These calculated values have been blurred a little, so none is exact

Q: What does approximate HSE06 give for Mg on the Ga site complexed with Zn on the Ga site in wurtzite gallium mononitride [#186]?
A: The complex binding energy ((Mg_Ga-Zn_Ga)⁻¹ formed from Mg_Ga⁻¹ + Zn_Ga⁰, energy released on pairing) is 0.21 eV.